Approximate values: calculated results with some random noise added.

The approximate DFT-r2SCAN number for the energy for Si-site substitution in the Si₀.₂₅Ge₀.₇₅ interior with respect to the main interfacial site of Tl in place of Ge or Si at the interface of Ge on Si0.25Ge0.75(001) (1.59×10¹⁴ per cm²) (remark: the alloy is an ordered stand-in) is about 0.12 eV.
Method: approximate DFT-r2SCAN; property: relative energy (Ga site in the 2nd atomic layer of In₀.₂₅Ga₀.₇₅As vs. main interface site); structure: Be in place of Ga or In at the interface of In0.25Ga0.75As on GaAs(001) (1.56×10¹⁴ per cm²); value: -0.04 eV.
Within approximate DFT-r2SCAN, the solute energy relative to the main interface site (Si site, second atomic layer on the Si side) for tellurium occupying Ge or Si lattice sites at the interface of Si₀.₇₅Ge₀.₂₅ on (110)-oriented silicon (1.19×10¹⁴ per cm²) (remark: the alloy is an ordered stand-in) comes to 0.1 eV.
Note on substitutional As on the N site at the Al₀.₂₅Ga₀.₇₅N/GaN(0001) interface (2.85×10¹⁴ per cm²): relative energy (N site in the 2nd atomic layer of GaN vs. main interface site) with approximate DFT-r2SCAN is -0.03 eV.
In this work, the substitutional impurity energy in the bulk of the germanium, referenced to the principal interfacial site for magnesium occupying Ge or Si lattice sites at the interface of germanium on (111)-oriented silicon (1.95×10¹⁴ per cm²) at the approximate DFT-r2SCAN level is about -0.07 eV.
System: substitutional Sn on the Al, Ga or In site at the In₀.₅Al₀.₅P/In₀.₅Ga₀.₅P(001) heterointerface (1.55×10¹⁴ per cm²); functional: approximate DFT-r2SCAN; relative energy (Ga site in the 2nd atomic layer of In₀.₅Ga₀.₅P vs. main interface site): 0.0 eV.
If approximate DFT-HSE06 is used for substitutional S on the As site at the Al₀.₂₅Ga₀.₇₅As/GaAs(001) interface (1.56×10¹⁴ per cm²), the resulting energy for As-site substitution in the Al₀.₂₅Ga₀.₇₅As interior with respect to the main interfacial site is 0.0 eV.
The energy for Al-site substitution in the AlN interior with respect to the main interfacial site for Mn in place of Al or Ga at the interface of AlN on GaN(0001) (2.85×10¹⁴ per cm²) (remark: a nearly equal site gives another shift), according to approximate DFT-r2SCAN, is about -0.1 eV.
Question: For substitutional O on the P site at the In₀.₅Al₀.₅P/In₀.₅Ga₀.₅P(001) interface (1.55×10¹⁴ per cm²), what is the energy for P-site substitution in the In₀.₅Al₀.₅P interior with respect to the main interfacial site in approximate DFT-HSE06? Answer: about -0.04 eV.
The approximate DFT-r2SCAN functional places the E(Si site, 1st atomic layer of Si) − E(main interface site) for magnesium occupying Ge or Si lattice sites at the interface of Si₀.₅Ge₀.₅ on (111)-oriented silicon (1.95×10¹⁴ per cm²) (remark: the alloy is an ordered stand-in) at about 0.32 eV.
Question: For Sc in place of Ga or In at the interface of In0.25Ga0.75N on GaN(0001) (2.85×10¹⁴ per cm²) (remark: a nearly equal site gives another shift), what is the energy for Ga-site substitution in the GaN interior with respect to the main interfacial site in approximate DFT-HSE06? Answer: about 0.0 eV.
Using approximate DFT-r2SCAN, we find that the solute energy relative to the main interface site (Ge site, second atomic layer on the Ge side) for Te substituting for Ge or Si at the interface of Ge grown on Si₀.₂₅Ge₀.₇₅(001) (1.59×10¹⁴ per cm²) (remark: the alloy is an ordered stand-in) is 0.28 eV.
